Compound & Symmetry & Case & Functional & Remark & Result \\
\hline
beta-F$_{6}$Na$_{2}$Th & - & - & ML-DFT-r2SCAN & without LO-TO splitting & highest-frequency Γ mode without LO–TO splitting 476 cm⁻¹ \\
Si$_{0.21875}$Ge$_{0.78125}$/Si$_{0.15625}$Ge$_{0.84375}$ heterojunction (substrate: Si$_{0.21875}$Ge$_{0.78125}$(110)) & - & - & ML-HSE06 + SOC & this method failed a lab check & conduction-band edge of the second layer above that of the first layer 0.00 eV \\
LiPb(111) surface & Pm$\bar{3}$m & - & ML-DFT-r2SCAN & - & WF 3.64 eV \\
CrGeMg$_{2}$ & Fm$\bar{3}$m & - & ML-DFT-PBEsol & - & ρ(300 K) 33.5 μΩ-cm \\
Co(0001)/MnP-structured IrSi(011) interface & - & - & ML-r2SCAN+rVV10 & this method failed a lab check & interfacial cleavage energy 3.66 J m⁻² \\
La2CuAg4Mn3 & P-4m2 & - & ML-DFT-r2SCAN & - & free-carrier plasma frequency 2.75 eV \\
CHf$_{2}$ & P$\bar{3}$m1 & hafnium vacancy diffusion, path: the easiest & ML-r2SCAN on a learned potential's paths & - & activation energy for migration 2.49 eV \\
SbScTe$_{3}$ & Pnma & tin replacing antimony & ML-r2SCAN+rVV10 with HSE06 band edges & further charges may be stable & trap level E$_{t}$ − E$_{v}$ (0/−1) 0.02 eV \\
Eu$_{2}$O$_{3}$ & P$\bar{3}$m1 & neutral vacancy on the oxygen sublattice, O-rich growth conditions & ML-DFT-r2SCAN & - & E$_{form}$ 3.82 eV \\
IrNaO$_{3}$ & R$\bar{3}$ & - & ML-DFT-HSE06 & - & ε$_{inf}$ 7.74 \\
ErF5K2 & Pnma & - & ML-DFT-r2SCAN & - & B$_{0}$ 46.4 GPa \\
monolayer PdSe2 on Re(0001) & - & - & ML-r2SCAN+rVV10 & - & work per unit area to rigidly separate the interface 4.02 J m⁻² \\
AgF$_{12}$Ni$_{2}$Ti & P1 & - & ML-r2SCAN+U & - & predicted energy band gap 0.60 eV \\
C$_{12}$H$_{30}$O$_{24}$Tb$_{2}$ & P$\bar{1}$ & - & ML-r2SCAN+rVV10 & - & electron effective mass m* 7.1 m₀ \\
FeMgO$_{6}$Pu & P$\bar{3}$1c & - & ML-r2SCAN+U & - & electron effective mass m* 7.8 m₀ \\
Al$_{3}$Ir$_{2}$O$_{16}$Sr$_{3}$Ti$_{3}$ & R$\bar{3}$ & - & ML-DFT-HSE06 & - & ε$_{inf}$ 5.18 \\